Estimates, from a fitted model

For each compound: ML-estimated band gap [eV]; ML-estimated energy of formation [eV/atom]; ML-estimated characteristic Debye temperature [K]
K0.75Li2.25N is 1.72, -0.30, 410
Pb0.8La0.5FeO2.5 is 1.56, -1.97, 310
EuZn3P3 is 1.12, -0.73, 330
Ba1.84Pb0.16YNbO6 is 3.50, -3.33, 430
Pr3Ag3Bi4 [I-43d] is 0.07, -0.73, 210
ScAg(AsSe3)2 is 1.14, -0.56, 190
Rb2Hg3S4 is 2.64, -0.69, 140
Bi2Se2O7 is 3.49, -1.12, 250